At the ML-r2SCAN level, a-SiO₂/(U,Al)Ox/a-HfO₂ (U:Al = 75:25 in the interlayer) (remark: a learned potential made the glass; this method failed a lab check; the HfO2 is largely crystalline) shows a ΔVt of -0.115 V.
According to ML-HSE06, the Co(Ga) defect in Ga₅P₃Se₃ [Pmm2] (remark: further charges may be stable) has an ε(+1/0) − Ev of 0.01 eV.
At the ML-r2SCAN level, CsKIn2Te2O12 [I-4] shows an αV/3 at 300 K of 12.2 10⁻⁶/K.
At the ML-HSE06 level, Na2SiC [Fd-3m] shows an estimated band-gap energy of 0.58 eV.
According to ML-r²SCAN+rVV10, BaAlSi₂(110) [Cmcm] has an electron work function of 2.42 eV.
According to ML-r2SCAN, Y4Be6Ga6Ir [Im-3m] has a resistivity ρ at 300 K of 34.1 μΩ-cm.
According to ML-r2SCAN, Mg₈TiZr₇N₁₆ [P1] has an electronic part of the relative permittivity (εel) of 7.74.
At the ML-r2SCAN level, the phosphorus–hafnium anti-site defect pair in Sr₈Hf₃TeP₉ [Cmmm] (charge: 0) shows a site-exchange energy for two neighboring atoms of 3.68 eV.